Surrogate-model predictions

| Compound | Method | Remark | Work of separation W_sep [J/m2] |
|---|---|---|---|
| β-Mo2N(001) on top of hexagonal InGaO3(11-20) | ML-predicted r2SCAN+rVV10 | this method failed a lab check: work of separation | 2.26 |
| orthorhombic Bi2TeO6(110) on top of trigonal SrGeTeO6(11-20) | ML-predicted r2SCAN+rVV10 | - | 1.62 |
| L12 HfIr3(111) on top of Cu3Au-type PaIr3(100) | ML-predicted r2SCAN+rVV10 | - | 5.08 |
| orthorhombic GeAsSe(001) on top of tetragonal ZnP2(001) | ML-predicted r2SCAN+rVV10 | - | 0.36 |
| P-62m SrAs(10-10) on Fm-3m GeTe(100) | ML-predicted r2SCAN+rVV10 | - | 1.06 |
| orthorhombic Ag3Sn(001) on top of bcc W(111) | ML-predicted r2SCAN+rVV10 | - | 3.1 |
| orthorhombic NiSi(001) on top of orthorhombic Pd3Te2(110) | ML-predicted r2SCAN+rVV10 | - | 2.52 |
| cubic Ca3BiN(110) on top of cubic Rb2TeCl6(110) | ML-predicted r2SCAN+rVV10 | - | 1.18 |